Estimated by a model fitted to DFT

- wurtzite AlN, Mg on Al's site next to interstitial Cl: ML-estimated HSE06 binding energy of the -1 complex 0.55 eV
- alpha-GaN, 1NN complex of As substituting for N with one Ba atom in place of a host Ga atom: ML-predicted HSE06 (remark: shallow levels aren't counted) ε(+4/+3) referenced to the valence band edge 0.24 eV
- polar orthorhombic HfO2, Se-on-O substitution directly beside Ti substituting for Hf: estimated HSE06 binding energy (Fermi level at the conduction band's bottom) 0.3 eV
- β-Si3N4, Zr occupying one Si site and Ge at a site normally held by Si on neighbouring sites: surrogate HSE06 fixed-charge binding energy (q = -2) 0.65 eV
- B3 AlAs, Cu on the Al site next to Ta at an Al site: ML-HSE06 binding energy (positive if they attract) (Cu_Al(-2) + Ta_Al(+1) → Cu_Al–Ta_Al(-1)) 0.8 eV
- germanium, nearest-neighbour pair of Zn at a site normally held by Ge and a single Te atom replacing Ge: ML-estimated HSE06 neutral binding energy 2.95 eV
- θ-Al2O3 [C2/m], Te atom occupying an O site beside In in place of one Al atom: ML-predicted HSE06 (remark: shallow levels aren't counted) ε(+3/+2) measured down from the conduction band edge 6.05 eV
- silicon, complex of Ge at a site normally held by Si and a vacancy on the Si sublattice at nearest-neighbour separation: estimated HSE06 association energy for Ge_Si(0) + v_Si(-2) → Ge_Si–v_Si(-2) 0.39 eV